Learned estimates of DFT results for known or invented materials

With ML-r2SCAN, we obtain for a dilute Hf solute in Pt (Fm-3m) a heat of solution from its element of -4.5 eV.
With ML-r2SCAN, we obtain for Sc in dilute solid solution in Ir (Fm$\bar{3}$m, no. 225) a heat of solution from its element of -2.4 eV.